Th2Cu [P4/nmm] by ML-r2SCAN meta-GGA -> N(EF) with SOC 1.07 per eV per atom
MgV2Pt3Ge3 [Imm2] by ML-r2SCAN meta-GGA -> electron effective mass for density of states calculations 1.44 mₑ